1. 1L PtTe$_2$/As(0001): ML-r2SCAN+rVV10 with HSE06 band edges (remark: this method failed a lab check) Φ$_{Bn}$ 0.44 eV
2. 1L MoSi$_2$N$_4$/NbN(100): ML-r2SCAN+rVV10 with HSE06 band edges (remark: this method failed a lab check) Φ$_{Bn}$ -0.15 eV
3. 1L ZrS$_3$/Co(10-10): ML-r2SCAN+rVV10 with HSE06 band edges (remark: this method failed a lab check) Φ$_{Bn}$ 0.22 eV
4. 1L HfS$_2$/Ru(10-11): ML-r2SCAN+rVV10 with HSE06 band edges (remark: this method failed a lab check) Φ$_{Bn}$ 0.49 eV
5. monolayer SnS on Ir(100): ML-r2SCAN+rVV10 with HSE06 band edges (remark: this method failed a lab check) Φ$_{Bn}$ 0.80 eV
6. monolayer MoSe2 on In(001): ML-r2SCAN+rVV10 with HSE06 band edges (remark: this method failed a lab check) Φ$_{Bn}$ 0.53 eV
7. 1L ZrSe$_2$/PdTe$_2$: ML-r2SCAN+rVV10 with HSE06 band edges (remark: this method failed a lab check) Φ$_{Bn}$ 0.26 eV
8. 1L ZrNCl/ZrSiSe: ML-r2SCAN+rVV10 with HSE06 band edges (remark: this method failed a lab check) Φ$_{Bn}$ 0.37 eV
9. 1L ZrS$_3$/In(001): ML-r2SCAN+rVV10 with HSE06 band edges (remark: this method failed a lab check) Φ$_{Bn}$ 0.07 eV
10. 1L PtS$_2$/NbS$_2$: ML-r2SCAN+rVV10 with HSE06 band edges (remark: this method failed a lab check) Φ$_{Bn}$ 1.78 eV
11. monolayer TiS3 on Cu(100): ML-r2SCAN+rVV10 with HSE06 band edges (remark: this method failed a lab check) Φ$_{Bn}$ 0.20 eV
12. 1L SnO/Mo(110): ML-r2SCAN+rVV10 with HSE06 band edges (remark: this method failed a lab check) Φ$_{Bn}$ 1.77 eV
13. 1L WSi$_2$N$_4$/Nb(110): ML-r2SCAN+rVV10 with HSE06 band edges (remark: this method failed a lab check) Φ$_{Bn}$ 0.53 eV
14. 1L TiS$_3$/ZrSiSe: ML-r2SCAN+rVV10 with HSE06 band edges (remark: this method failed a lab check) Φ$_{Bn}$ 0.35 eV
15. 1L WSi$_2$N$_4$/NbC(100): ML-r2SCAN+rVV10 with HSE06 band edges (remark: this method failed a lab check) Φ$_{Bn}$ 0.48 eV
16. 1L SnSe/ZrTe$_2$: ML-r2SCAN+rVV10 with HSE06 band edges (remark: this method failed a lab check) Φ$_{Bn}$ 1.46 eV
17. 1L phosphorene/HfSiS: ML-r2SCAN+rVV10 with HSE06 band edges (remark: this method failed a lab check) Φ$_{Bn}$ 0.79 eV
18. 1L GaTe/Ni(111): ML-r2SCAN+rVV10 with HSE06 band edges (remark: this method failed a lab check) Φ$_{Bn}$ 0.70 eV
19. 1L antimonene/Bi(0001): ML-r2SCAN+rVV10 with HSE06 band edges (remark: this method failed a lab check) Φ$_{Bn}$ 0.56 eV
20. 1L PdSe$_2$/ZrTe$_2$: ML-r2SCAN+rVV10 with HSE06 band edges (remark: this method failed a lab check) Φ$_{Bn}$ 1.29 eV
21. 1L Bi$_2$Te$_3$/Sb(01-12): ML-r2SCAN+rVV10 with HSE06 band edges (remark: this method failed a lab check) Φ$_{Bn}$ -0.62 eV
22. 1L phosphorene/NbSe$_2$: ML-r2SCAN+rVV10 with HSE06 band edges (remark: this method failed a lab check) Φ$_{Bn}$ 1.33 eV
23. 1L Sb$_2$Te$_3$/As(0001): ML-r2SCAN+rVV10 with HSE06 band edges (remark: this method failed a lab check) Φ$_{Bn}$ -0.11 eV
24. 1L PdSe$_2$/graphite: ML-r2SCAN+rVV10 with HSE06 band edges (remark: this method failed a lab check) Φ$_{Bn}$ 0.99 eV
25. monolayer SnSe2 on TiS2: ML-r2SCAN+rVV10 with HSE06 band edges (remark: this method failed a lab check) Φ$_{Bn}$ 0.75 eV
26. 1L Sb$_2$Te$_3$/Re(0001): ML-r2SCAN+rVV10 with HSE06 band edges (remark: this method failed a lab check) Φ$_{Bn}$ -0.36 eV
27. 1L GeSe/Sb(0001): ML-r2SCAN+rVV10 with HSE06 band edges (remark: this method failed a lab check) Φ$_{Bn}$ 1.05 eV
28. monolayer Bi2Te3 on 1T-TaS2: ML-r2SCAN+rVV10 with HSE06 band edges (remark: this method failed a lab check) Φ$_{Bn}$ 0.06 eV
29. 1L SnSe$_2$/Zn(10-10): ML-r2SCAN+rVV10 with HSE06 band edges (remark: this method failed a lab check) Φ$_{Bn}$ 0.06 eV
30. 1L Sb$_2$Te$_3$/ZrN(100): ML-r2SCAN+rVV10 with HSE06 band edges (remark: this method failed a lab check) Φ$_{Bn}$ -0.44 eV
31. 1L arsenene/CuZn(110): ML-r2SCAN+rVV10 with HSE06 band edges (remark: this method failed a lab check) Φ$_{Bn}$ 0.59 eV
32. 1L BiOCl/NbN(100): ML-r2SCAN+rVV10 with HSE06 band edges (remark: this method failed a lab check) Φ$_{Bn}$ -0.64 eV